AlBiO3 in R3c, rhombohedral, In interstitial defect by an ML model of the study of a defect (r2SCAN, against HSE06's band edges, with one trapped carrier's self-interaction removed) (remark: further charges may be stable) → ΔE_f of the defect at midgap under optimal growth conditions for its formation 5.05 eV
Ba2CrTiO6 in I4/mmm, (112) surface, from the bulk band edges by ML-HSE06 → ionization potential (IP) 6.35 eV
Rb2Pa2Mn4TeO14 in P3m1, at 300 K by ML-r2SCAN+U → κ_L (isotopically pure) 2.42 W/(m·K)
amorphous Sn0.72Ga0.15Ge0.13O1.925 by ML-r2SCAN+rVV10 (remark: a learned potential made the glass) → modulus of elasticity in tension 121 GPa
Na2S(110) [Fm-3m] on Sr4P2O(101) [I4/mmm] by ML-r2SCAN+rVV10 (remark: this method failed a lab check) → ideal work of separation 0.79 J m-2
Al3Fe4Ge4C3 in I4/mmm by ML-r2SCAN → ω_p 2.33 eV
InAlP (In fraction 0.5)/Ge heterojunction, strained to In0.1875Al0.8125As (001) by ML-HSE06 with spin–orbit coupling (remark: this method failed a lab check) → valence band offset E_v(In0.5Al0.5P) − E_v(Ge) -1.30 eV
LaRh3 on a ZnO(10-10) substrate by ML-r2SCAN → interfacial energy per unit area (γ_int) -1.19 J m-2